In2ZnAg2S5 (Cm, No. 8), Al_Zn defect; ML-DD-RSH-CAM (remark: further charges may be stable); charge-state transition level (+1/0) referenced to the VBM 1.62 eV
NiAl(110)/scheelite-type BaWO4(001); ML-r2SCAN+rVV10 (remark: this method failed a lab check); work of separation (WoS) 0.60 J/m²
TiMg5O4 (Pnnm, No. 58), (010) facet, from the bulk band edges; ML-HSE06; ionization potential (IP) 2.82 eV
Cmc21 Si2N2O(110) on P-3m1 Pd3P2S8(0001); ML-r2SCAN+rVV10 (remark: this method failed a lab check); work of interfacial separation 0.29 J/m²
In2PdY (P4/mmm, No. 123); ML-r2SCAN; plasma energy 5.13 eV
germanium-arsenic-antimony-tellurium glass (41 at.% Ge, 6 at.% As, 15 at.% Sb and 38 at.% Te); ML-r2SCAN+rVV10 (remark: a learned potential made the glass); density ρ 5.57 g/cm3
germanium-tellurium-selenium-sulfur glass (48 at.% Ge, 20 at.% Te, 17 at.% Se and 15 at.% S); ML-r2SCAN (remark: a learned potential made the glass); static relative permittivity 22.8
TiS2 (R-3m, No. 166); ML-r2SCAN+rVV10; ε(0) 93